Crystal & Method & Remark & Result \\
\hline
La0.7Ga0.3O1.5 on a GaAs substrate & ML-r²SCAN with hybrid band edges & a learned potential made the glass; this method failed a lab check & CBO (La0.7Ga0.3O1.5 − GaAs) 1.7 eV \\
film of Cu(001) on La2SiO5(−101) & ML-r²SCAN+rVV10 & this method failed a lab check & work of separation 1.0 J m-2 \\